Rough figures, taken from calculations and perturbed at random.

The approximate HSE06 data give the E_mig within the (0 0 1) plane for diffusion of interstitial hydrogen in tetragonal tin monoxide (P4/nmm, #129, q=+1) as 0.2 eV.
Method: approximate r²SCAN+rVV10 with HSE06 band edges; property: conduction band offset (LiNbO3 relative to MgF2); structure: lithium niobate (11-20) (R3c)/magnesium fluoride (100) (P42/mnm); value: -2.66 eV.
The approximate r²SCAN data give the E_mig within the (0 0 1) plane for diffusion of interstitial tin in 4H-silicon carbide (P63mc, #186, q=0) (remark: r2SCAN's barrier changed by +0.55 eV from the smaller supercell to the larger, so it may not be converged in the cell's size) as 2.6 eV.
Approximate r²SCAN+rVV10 with HSE06 band edges puts the valence band offset (SiO2 relative to Ca3BiN) for silica(100) (P41212)/Ca3BiN(110) (Pm-3m) at about -5.18 eV.
The table lists the approximate r²SCAN (+3/+1) thermodynamic transition level above the valence band edge for the Va_O–H_i complex in C-type yttrium oxide (remark: the atom fills the vacancy) as about 0.85 eV.
The predicted solute energy difference (germanium interior minus silicon interior) for Ge on (001) Si with Mg substitution for either Ge or Si at the interface (1.69×10¹⁴/cm²), using approximate r²SCAN, is about -1.09 eV.
Approximate HSE06 puts the (+5/+4) thermodynamic transition level below the conduction band edge for the Al_Ga–N_O complex in monoclinic IGZO (InGaZnO4) (P2/m, #10, ordered alloy phase) (remark: Al_Ga–N_O(+5) may not be converged; Al_Ga–N_O(+4) has rearranged away from the named sites; Al_Ga–N_O(+4) may not be converged) at 3.0 eV.
Approximate r²SCAN with HSE06 band edges predicts the p-type barrier height for TaN on Si(110) (remark: this method failed its lab check) to be about 0.45 eV.
Question: For diffusion of interstitial tantalum in rhombohedral yttrium oxyfluoride (R-3m, #166, q=+2, unpaired electrons: 1) (remark: In r2SCAN the search met a form with two or more host atoms on other elements' sites, 2.2 eV under the path's top), what is the E_mig within the (0 0 1) plane in approximate r²SCAN? Answer: about 4.87 eV.
We consider Be on Ga's site next to interstitial H in CuAu-I ordered InGaAs2 (P-4m2, an ordered alloy), for which the approximate r²SCAN E_b (positive means attraction) for Be_Ga^-1 + H_i^+1 -> (Be_Ga–H_i)^0 is 0.9 eV.
The approximate r²SCAN+rVV10 with HSE06 band edges result for the conduction band offset (MgGeAs2 relative to Ba2PdF6) of I-42d MgGeAs2(001) on Cmce Ba2PdF6(100) is about 0.66 eV.
Question: For Ge migration by the interstitial mechanism in GaP (F-43m, zinc-blende, charge 0), what is the energy barrier for three-dimensional migration in approximate r²SCAN? Answer: 0.63 eV.
Next is gallium phosphide (110) (F-43m)/molybdenum disulfide (0001) (R3m), where approximate r²SCAN+rVV10 with HSE06 band edges puts the valence band offset (GaP relative to MoS2) at about -0.2 eV.
The approximate r²SCAN value of the upper limit of the migration energy for three-dimensional diffusion for diffusion of interstitial copper in corundum alumina (R-3c, #167, q=+1) is about 2.3 eV.
